Output of a DFT surrogate for materials that may not exist:

With ML-r²SCAN shifted to the HSE06 gap, we obtain for Tb₂W₂O₇(SO₃)₂ [P1̄, No. 2] a direct-transition absorption onset at α = 1 × 10⁴ cm⁻¹ of 3.63 eV.
Calculations on Sr₆YGa(AlO₃)₆ [R3̄, No. 148] with ML-r²SCAN shifted to the HSE06 gap yield a direct-transition absorption onset at α = 1 × 10⁴ cm⁻¹ of 6.12 eV.